Q: What does ML-HSE give for AlBiO₄ (space group P4̄2₁m)?
A: The electronic permittivity is 4.83.

Task: estimate the ML-r²SCAN result for Bi₄La₃Pd₂Zr₉ (space group P4̄2m).
Answer: plasma frequency 2.28 eV

Q: What does ML-r²SCAN+rVV10 with HSE06 band edges give for a Cl dopant on a Se site (Cl_Se) in PaSbSe₄ (space group P1) (in the growth that favours it most) (remark: further charges may be stable)?
A: The formation energy with Fermi level in mid gap is 0.51 eV.

Task: estimate the ML-r²SCAN result for Li3GaN2 (space group Ia-3) (remark: without LO-TO splitting).
Answer: top optical phonon 693 cm-1

Task: estimate the ML-r²SCAN result for KO₆Sb₂Ta(100) (space group Pmm2).
Answer: surface energy 0.52 J/m2

Q: What does ML-r²SCAN give for Ca₃Ge₄Mg₇ (space group C2/m)?
A: The shear modulus is 37.9 GPa.

Task: estimate the ML-r²SCAN+U+rVV10 result for Y2W4O15 (space group P21/c).
Answer: shear modulus 26.6 GPa

Task: estimate the ML-r²SCAN result for Ca₂O₇V₂(110) (space group C2/m) (from the bulk band edges).
Answer: ionization energy 7.19 eV